# ML estimates for possibly hypothetical materials (not calculations)

| Crystal | Space group | System | Method | Remark | Result |
|---|---|---|---|---|---|
| tetragonal MnPd(101)/cubic NaBr(100) | - | - | ML-r²SCAN+rVV10 with HSE06 band edges | this method failed a lab check | n-SBH 1.9 eV |
| hexagonal Hf₂S(0001)/rhombohedral Bi₂Te₃(0001) | - | - | ML-r²SCAN+rVV10 with HSE06 band edges | this method failed a lab check | n-SBH -0.7 eV |
| Ag₂RuSnS₄ | No. 111 | - | ML-r²SCAN+U | without LO-TO splitting | highest phonon wavenumber at q = 0 (without LO–TO splitting) 361 1/cm |
| Mg₂VN₃ | No. 36 | - | ML-r²SCAN+rVV10 | - | mean κ_lat at room temperature with no phonon–isotope scattering (r2SCAN phonon BTE) 37 W/m·K |
| Mg₆Sn₂Sb | No. 164 | - | ML-HSE06 | - | predicted E_gap 0.0 eV |
| C₁₅H₉BrCl₂O | No. 4 | - | ML-HSE06 | - | predicted E_gap 3.6 eV |
| cubic inverse perovskite Ca₃SiO | - | interstitial calcium diffusion, ion charge: 2, path: the easiest | ML-r²SCAN on a learned potential's paths | - | migration energy 0.3 eV |
| I4/mmm TiAl3(112) on Pnma LaGaO3(110) | - | - | ML-r²SCAN+rVV10 with HSE06 band edges | this method failed a lab check | n-SBH 1.8 eV |
| orthorhombic SnS(100) covered by hexagonal MoS₂(0001) | - | - | ML-r²SCAN+rVV10 | this method failed a lab check | work of separation per unit area 0.4 J m-2 |
| CaInO(AsO₄) | No. 2 | (100) surface, from the bulk band edges | ML-r²SCAN+U | - | VBM depth below vacuum 7.5 eV |
| Sn/Al-doped Nb₂O₅ glass (13 cation % Sn and 2 cation % Al) | - | - | ML-r²SCAN+rVV10 | a learned potential made the glass | Young's modulus 70 GPa |
| Sr₂RhZn₃Ni₄ | No. 115 | - | ML-r2SCAN | - | ω_p 3.2 eV |
| Ta-Ge-O glass (cation ratio Ta:Ge = 73:27) | - | - | ML-r²SCAN+rVV10 | a learned potential made the glass | mass density 6.6 g/cm3 |
| K3Rb4TlCl8 | P21/c | - | ML-r²SCAN+rVV10 | - | predicted E_gap 4.7 eV |
| Cu8CoMn7O16 | P-1 | - | ML-r²SCAN+U | - | predicted E_gap 0.4 eV |
| Zn₇Pd₂Ir | No. 36 | - | ML-BEEF-vdW | - | ΔE_f -0.3 eV/atom |
| InBH₄ | No. 137 | (101) surface | ML-r2SCAN | - | VBM depth below vacuum 5.9 eV |
| Mg(0001) contact to 1L MoSe₂ | - | - | ML-r²SCAN+rVV10 with HSE06 band edges | this method failed a lab check | n-SBH 0.5 eV |
| Ca₂PtAuN | No. 65 | - | ML-r2SCAN | - | G 39 GPa |
| Ba₁₈H₃₈N₄O₇ | No. 5 | - | ML-r²SCAN+rVV10 | - | electron band mass 1.9 m_e |
| RbHgBr₃ | No. 62 | - | ML-HSE06 | - | ε_∞ 3.6 |
| AuAl₂(111) contact to 1L BiOCl | - | - | ML-r²SCAN+rVV10 | - | rigid work of separation 0.4 J m-2 |
| Gd₃₅YMg₇ZrAl₂₈ | No. 123 | - | ML-r2SCAN | - | ΔE_f -0.4 eV/atom |
| Si₂₃.₅Al₁₅.₇O₄₁.₄N₁₉.₅ glass | - | - | ML-r²SCAN+rVV10 | a learned potential made the glass | Young's modulus 148 GPa |
| amorphous La42Co26Al27P5 oxide | - | - | ML-r²SCAN with HSE06's shift | a learned potential made the glass; this method failed a lab check | predicted Tauc bandgap E_g 4.5 eV |
| Pt₂Ge on CdSe(0001) | - | - | ML-r2SCAN | - | γ_int 0.8 J m-2 |
| WTeS | No. 12 | - | ML-r²SCAN+rVV10 | - | bulk modulus 45 GPa |
| hexagonal WS₂(0001)/monoclinic CaGa₄O₇(201̄) heterojunction | - | - | ML-r²SCAN+rVV10 with HSE06 band edges | - | valence band discontinuity ΔE_v (positive if higher in WS₂) 1.5 eV |
| Ba₁₀N₅ICl₄ | No. 166 | - | ML-DD-RSH-CAM with spin-orbit coupling | - | predicted E_gap 2.5 eV |
| indium-arsenic-tellurium-selenium glass (9 at.% In, 54 at.% As, 15 at.% Te and 22 at.% Se) | - | - | ML-r²SCAN+rVV10 | a learned potential made the glass | Young's modulus 24 GPa |
| SrPbYTaO₆ | No. 86 | - | ML-r2SCAN | - | electron band mass 0.7 m_e |
| In₀.₁₂₅Al₀.₂₅Ga₀.₆₂₅As/Ge heterostructure (substrate: In₀.₁₈₇₅Al₀.₈₁₂₅As(001)) | - | - | ML-HSE06+SOC | this method failed a lab check | conduction band discontinuity ΔE_c (positive if higher in Ge) -0.1 eV |